ML estimates (not calculations):

With ML-r2SCAN, we obtain for ordered Sr₀.₂₅Ca₀.₇₅ (space group P4/mmm, #123) a plasma energy of 3.81 eV. Calculations on CaIr₂SnN (space group P4/mmm, #123) with ML-r2SCAN+rVV10 yield a plasma energy of 4.52 eV. Calculations on Fe14TaAl (space group Cmmm) with ML-r2SCAN yield a plasma energy of 3.78 eV. With ML-r2SCAN+rVV10, we obtain for GaCoPd₄Se₁₂ (space group P3̄1m, #162) a plasma energy of 2.77 eV. With ML-r2SCAN, we obtain for Ac₂Eu₆ZnLa (space group C2/m, #12) a plasma energy of 1.35 eV. With ML-r2SCAN, we obtain for Co₂Ni₂Pt₅ (space group C2/m, #12) a plasma energy of 4.95 eV. Calculations on Na₂FeIr₃O₈ (space group R3̄m, #166) with ML-r2SCAN+U yield a plasma energy of 0.75 eV. With ML-r2SCAN+rVV10, we obtain for NiZnGa (space group P4/nmm) a plasma energy of 6.98 eV. With ML-r2SCAN, we obtain for Hf₂NiGa₃ (space group R3̄m, #166) a plasma energy of 3.56 eV. With ML-r2SCAN, we obtain for Zn₃AsTe₂ (space group P2/m, #10) a plasma energy ħω_p (r2SCAN) of 2.51 eV. With ML-r2SCAN, we obtain for Ga₅CoPdW₆ (space group P4/mmm, #123) a plasma energy of 3.72 eV. With ML-r2SCAN, we obtain for MnAlZn₂Fe₂Pd₅ (space group P3m1, #156) a plasma energy of 5.02 eV.